# Learned estimates of DFT results for possibly hypothetical materials (not simulated directly)

ML-r2SCAN run on Li3Cu4 [#146] finished: K0 = 68 GPa
ML-r2SCAN run on Ca4GeAs4 [P21/c], at 300 K finished: lattice contribution to thermal conductivity in the isotopically pure limit = 1.70 W/(m K)
ML-r2SCAN run on Ni2Si on AlGaN2(0001) finished: interfacial energy γ = 1.99 J m-2
ML-r²SCAN+rVV10 run on CdHgTeS [#115], temperature: 300 finished: isotropic average of the lattice thermal conductivity tensor at 300 K without isotopic disorder (phonon Boltzmann equation, r2SCAN meta-GGA) = 0.70 W/(m K)
ML-r2SCAN run on Al7PbAuF26 [#2] finished: mh* = 24.1 m_0
ML-r2SCAN run on La2Zn7Si2Ni8Rh7 [#129] finished: enthalpy of formation = -0.49 eV per atom
ML-r²SCAN+rVV10 with HSE06 band edges run on Ag2ZnSnTe4 [I-4], N on Te's site (remark: further charges may be stable) finished: (0/−) CTL above the VBM = 0.02 eV
ML-r²SCAN+rVV10 with HSE06 band edges run on CoSi2(110)–GaS monolayer interface (remark: this method failed a lab check) finished: Schottky barrier height for electrons = 0.76 eV
ML-r²SCAN+D3 run on amorphous Ga33Sb13Se54 (at.%) (remark: a learned potential made the glass) finished: estimated band gap Eg excluding band-tail states = 1.81 eV
ML-r²SCAN+rVV10 run on amorphous Bi54Al30Si16 oxide (remark: a learned potential made the glass) finished: ΔE_form = -2.18 eV per atom
ML-r²SCAN with HSE06 band edges run on VH2 on top of diamond(111) (remark: this method failed a lab check) finished: Schottky barrier height for electrons = 4.27 eV
ML-r2SCAN run on In (indium) [#139], single tungsten impurity atom finished: heat of solution with respect to the pure elemental solute = 3.10 eV